Surrogate-model predictions for possibly hypothetical materials:

Q: What does ML-r2SCAN with HSE06 band edges give for Ba on Sr's site in BaSr2O3 (Immm) (in the growth that favours it most) (remark: further charges may be stable)?
A: The midgap formation energy is 0.26 eV.